Estimated by a model fitted to DFT

monoclinic ZrO2 (space group P21/c), N on O's site next to interstitial Li / ML-hybrid DFT (HSE06) / complex binding energy for (N_O-Liᵢ)³⁺ from N_O²⁺ + Liᵢ⁺ (isolated defects minus complex): -0.3 eV